Estimated by a model fitted to DFT

Compound & Functional & Interface separation energy [J m⁻²] \\
\hline
face-centered cubic Pt(100) on a cubic LaTe(100) substrate & surrogate r2SCAN+rVV10 & 3.18 \\